Surrogate-model predictions

ML-estimated HSE06 predicts that an interstitial Be atom paired with one Ni atom in an interstitial position at nearest-neighbour distance in monoclinic HfO2 (remark: shallow levels aren't counted) has a transition level above valence band (+4/+3) of 1.86 eV. ML-predicted HSE06 gives C on N's site next to interstitial K in wurtzite AlN (space group P63mc) (remark: shallow levels aren't counted) a transition level above valence band (+1/0) of 1.24 eV.